Estimated by a model fitted to DFT

{"compound": "Pnnm CuSe2(101) on F-43m InAs(110)", "method": "estimated r2SCAN+rVV10", "remark": "this method failed a lab check: work of separation", "separation work [J m-2]": 0.7}
{"compound": "I4/mmm NbGa3 (001)/R-3m LaCuO2 (01-12) interface", "method": "estimated r2SCAN+rVV10", "remark": "this method failed a lab check: work of separation", "separation work [J m-2]": 1.2}
{"compound": "Pm-3m SrMg(100) on I41md TaP(101)", "method": "estimated r2SCAN+rVV10", "separation work [J m-2]": 2.5}
{"compound": "I-42m Cu2ZnSiTe4 (110)/Fm-3m SrCl2 (110) interface", "method": "estimated r2SCAN+rVV10", "separation work [J m-2]": 0.4}